| crystal | space group | case | functional | remark | result |
|---|---|---|---|---|---|
| Se₂Sr₃Te (010) surface | Fdd2 | from the bulk band edges | ML-r²SCAN+rVV10 | - | VBM depth below vacuum 4.70 eV |
| a-HfO₂ covered by crystalline Y₃TaN₄ | - | - | ML-DFT-r2SCAN | a learned potential made the glass | work of separation with slabs frozen at the interface geometry 2.52 J m-2 |